Neither calculated nor measured, every value below is a machine-learned model's estimate of what the named method would find. Some random noise has been added.

If surrogate r2SCAN is used for the Ta3Sn/Si(110) interface with Zn at a site normally held by Si (remark: an idealized interface), the resulting interfacial segregation energy is about -2.2 eV.
Modelling Zn at a site normally held by Si sitting between the TaC film and the SiGe(110) surface (remark: an idealized interface) with surrogate r2SCAN, one finds that the segregation energy per atom (most stable interface position minus a position inside the semiconductor) is about -0.8 eV.
Using surrogate r2SCAN, we find that the interface segregation energy (referenced to the dopant inside the semiconductor, negative if the best interface site attracts it) for a substitutional Sn atom at the plane of contact between RhGe and Ge(001) (remark: an idealized interface) is -0.4 eV.
Applied to an extra Sc atom between lattice sites at the interface of PdGa on Si(001) (remark: an idealized interface), surrogate r2SCAN gives the dopant segregation energy as -2.60 eV.
The solute segregation energy (energy with the dopant at its preferred interface site less that with it in the semiconductor) that surrogate r2SCAN assigns to interstitial Mn at the junction of Er and Si(110) (remark: an idealized interface) is -2.89 eV.
Note on B substituting for Si at the interface of Si(111) with an overlayer of ErBi (remark: an idealized interface): interfacial dopant segregation energy with surrogate r2SCAN is about -0.9 eV.
Within the surrogate r2SCAN approximation, the interface segregation energy for one Pd atom in an interstitial position where Ta2B meets Si(111) (remark: an idealized interface) takes the value about -1.9 eV.
When Al substituting for Si placed at the Zr5Te4-on-Si(110) interface (remark: an idealized interface) is treated with surrogate r2SCAN, the interfacial segregation energy is -1.5 eV.
The entry for Se on a host lattice site at the boundary between Si(001) and a film of LaCu2 (relaxed from COD 1524225) (remark: an idealized interface) records the surrogate r2SCAN interfacial segregation energy as -3.0 eV.
Here the best-site segregation energy for a single Nb interstitial at the interface between RhGe (MnP type) and Si(001) (remark: an idealized interface) is given by surrogate r2SCAN as about -2.0 eV.
The entry for interstitial Ru at the interface that Si(001) forms with YB2 (relaxed from COD 1510853) (remark: an idealized interface) records the surrogate r2SCAN segregation energy (minimum dopant energy over interface sites minus its energy within the semiconductor) as -2.84 eV.
Entry for the Cl interstitial sitting between the amorphous TaYO4 film and the Si(001) surface (remark: an idealized interface; a learned potential made the glass): surrogate r2SCAN bulk-to-interface segregation energy = -4.5 eV.
The surrogate r2SCAN number for the segregation energy (dopant energy at the best interface site minus that inside the semiconductor) of an extra Pt atom between lattice sites at the buried interface of Pd2Ge-covered Ge(111) (remark: an idealized interface) is -2.1 eV.
For interstitial Ti at the junction of Ta3Au (relaxed from COD 1510309) and Si(110) (remark: an idealized interface), we find the surrogate r2SCAN segregation energy (minimum dopant energy over interface sites minus its energy within the semiconductor) to be -3.5 eV.
The interfacial segregation energy for an extra W atom between lattice sites at the plane of contact between VSi2 and Si(110) (remark: an idealized interface), according to surrogate r2SCAN, is -3.5 eV.
With exchange and correlation described by surrogate r2SCAN, the interfacial segregation energy for Te at a site normally held by Si at an interface site in the Y5Sn3/Si(001) stack (remark: an idealized interface) is -2.0 eV.
